ML-DFT (r2SCAN) predicts that BiBTe3 (P2_1/c) has a mean κ_lat at 300 K with no phonon–isotope scattering (r2SCAN phonon BTE) of 0.7 W m⁻¹ K⁻¹.
ML-DFT (r2SCAN) predicts that the (001) face of Ti3Ta2Mn (Cmmm) has a vacuum work function of 4.4 eV.
ML-DFT (r2SCAN) gives LaReOsSi2 (P-1) an E_form of -0.6 eV/atom.
ML-DFT (r2SCAN) gives ScRu3C (Pm-3m) a plasma frequency of 4.6 eV.
ML-r2SCAN+U gives the (10-1) face of Ca2Mn3H2P4O16 (P2_1/c) (from the bulk band edges) a VBM depth below vacuum of 6.1 eV.
ML-r2SCAN+rVV10 gives a-Se-Te-As (12 at.% Te and 10 at.% As, balance Se) (remark: a learned potential made the glass) a formation energy per atom of 0.1 eV/atom.
ML-r2SCAN+rVV10 gives NiRuNbAs (P4_2/mmc) an E_form of -0.3 eV/atom.
ML-DFT (r2SCAN) gives TaNbO5 (Pnma) an effective mass of electrons of 0.7 m0.
ML-DFT (r2SCAN) gives the (001) face of La2O5 (C2/m) a VBM depth below vacuum of 5.7 eV.
ML-r2SCAN+rVV10 gives the (10-11) face of Fe3VLaGe (P6_3mc) a surface energy per unit area of 1.8 J/m^2.
ML-r2SCAN+rVV10 with HSE06 band edges predicts that V(F) in Sn2LiF9 (P-3c1) (remark: further charges may be stable) has a (0/1+) charge transition level above the VBM of 5.0 eV.
ML-r2SCAN+rVV10 predicts that C6H18Br3NiO3S3 (P-1) has an E_form of -0.4 eV/atom.
ML-hybrid DFT (HSE06) predicts that YbK3Sb2O8 (P-3m1) has an ε∞ of 2.8.
ML-DFT (r2SCAN) gives ScCa3N3 (P4/mmm) (remark: without LO-TO splitting) an ω_max(Γ) of 672 cm^-1.
ML-DFT (r2SCAN) gives the (110) face of scandium tantalate (C2/c) a surface energy per unit area of 1.2 J/m^2.
ML-r2SCAN+rVV10 predicts that amorphous Hf56Si24Nb20 oxide (remark: a learned potential made the glass) has a dens. of 6.5 g/cm³.
ML-r2SCAN+U gives Ni2NbFeO6 (Pnma) an effective mass of electrons of 12 m0.
ML-r2SCAN on a learned potential's paths gives S migration by the interstitial mechanism in Sc5GeS4 (I4/m) (path: the easiest) a migration energy of 0.5 eV.
ML-hybrid DFT (HSE06) gives Ni(Mg) in ZnMgTe2 (I-42d) (remark: further charges may be stable) a (0/1+) charge transition level above the VBM of 0.0 eV.
ML-hybrid DFT (HSE06) predicts that BiInSb2O6 (R3c) has an E_form of -1.3 eV/atom.
ML-HSE06 + SOC predicts that the Zn0.4375Cd0.5625Se/Al0.3125Ga0.6875As0.8125Sb0.1875 interface grown on In0.625Al0.375As(001) (remark: this method failed a lab check) has a conduction band offset of Al0.3125Ga0.6875As0.8125Sb0.1875 with respect to Zn0.4375Cd0.5625Se of 0.3 eV.
an ML model of the study of a defect (r2SCAN+rVV10, against HSE06's band edges, with one trapped carrier's self-interaction removed) predicts that Te(Cl) in PdBaCl4 (Pbcn) (remark: further charges may be stable) has a defect formation energy (DFE) with EF at the center of the band gap, under defect-favoring growth conditions of 1.9 eV.
ML-DFT (r2SCAN) gives ZnSc3C2 (P6_3/mmc) a plasma frequency of 3.1 eV.
ML-r2SCAN+rVV10 with HSE06 band edges gives hexagonal MoS2 (0001) grown on cubic SrSe (100) a valence band offset of MoS2 with respect to SrSe of -0.5 eV.